ML estimates for possibly hypothetical materials (not first-principles results):

trigonal HoAgCr₂O₈ (holmium silver chromium oxide) (P3̄m1) by ML-r²SCAN+SOC => valence-band spin splitting 0.00 meV
trigonal RbLiPbCl₆ (rubidium lithium lead chloride) (P312) by ML-r²SCAN+SOC => valence-band spin splitting 15.09 meV
triclinic Na₅AcSb₄O₁₄ (P1̄) by ML-r²SCAN+SOC => valence-band spin splitting 0.00 meV
tetragonal Ga₃Ag₃GeSe₈ (P4̄) by ML-r²SCAN+SOC => valence-band spin splitting 18.55 meV
monoclinic Ag₂CaBa₃Te₃Se₂ (P2₁) by ML-r²SCAN+SOC => valence-band spin splitting 1.04 meV
monoclinic HgTiTa₂O₈ (C2/m) by ML-r²SCAN+SOC => valence-band spin splitting 0.00 meV
orthorhombic KSrO₃C₃N₃ (Pnma) by ML-r²SCAN+SOC => valence-band spin splitting 0.00 meV
FrZn4As3 (P4/mmm) by ML-r²SCAN+SOC => valence-band spin splitting 0.00 meV
monoclinic AlCsP₂Se₂S₅ (C2) by ML-r²SCAN+SOC => valence-band spin splitting 5.77 meV
C8H13NTe5S (Cmc21) by ML-r²SCAN+SOC => valence-band spin splitting 20.34 meV
Ca8As2S5 (Pccn) by ML-r²SCAN+SOC => valence-band spin splitting 0.00 meV
monoclinic barium bromate (Ba(BrO₃)₂) (Cc) by ML-r²SCAN+SOC => valence-band spin splitting 4.53 meV